Values estimated by a neural network for real and hypothetical materials

* RhLa2 (C2/m): ML-r2SCAN+rVV10 interband part of Im ε(ω) at a photon energy of 3 eV 14.1
* Al6Si2Ni7Sn4Pt21 (I4): ML-r²SCAN interband part of Im ε(ω) at a photon energy of 3 eV 14.1
* Sr6Ga2Fe3Pt3 (P-4m2): ML-r²SCAN interband part of Im ε(ω) at a photon energy of 3 eV 8.0
* LaYInAg (I4_1/acd): ML-r²SCAN interband part of Im ε(ω) at a photon energy of 3 eV 9.9
* Sr2AgSnN (Cmmm): ML-r2SCAN+rVV10 interband part of Im ε(ω) at a photon energy of 3 eV 8.5
* Sc3Ir2CuAl3 (P-62m): ML-r²SCAN interband part of Im ε(ω) at a photon energy of 3 eV 13.8
* Ca2Ag4Ga3Au (P-43m): ML-r²SCAN interband part of Im ε(ω) at a photon energy of 3 eV 4.71
* Mg6Os7Al16 (Fm-3m): ML-r²SCAN interband part of Im ε(ω) at a photon energy of 3 eV 10.1
* La2Rh5B2Sb (R-3m): ML-r²SCAN interband part of Im ε(ω) at a photon energy of 3 eV 14.1
* V4NiC2P (P-6m2): ML-r²SCAN interband part of Im ε(ω) at a photon energy of 3 eV 15.7
* Au5Ge (C2): ML-r²SCAN interband part of Im ε(ω) at a photon energy of 3 eV 9.7
* Zn2GeSb2 (I4cm): ML-r2SCAN+rVV10 interband part of Im ε(ω) at a photon energy of 3 eV 21.2
* Y3Ti3CoNi7 (R3m): ML-r²SCAN interband part of Im ε(ω) at a photon energy of 3 eV 15.7
* LaCa2Cu2 (I4/mmm): ML-r²SCAN interband part of Im ε(ω) at a photon energy of 3 eV 5.74
* NiPdCoSn (P4/nmm): ML-r²SCAN interband part of Im ε(ω) at a photon energy of 3 eV 10.1
* SrPtAu2 (P4/mmm): ML-r²SCAN interband part of Im ε(ω) at a photon energy of 3 eV 9.6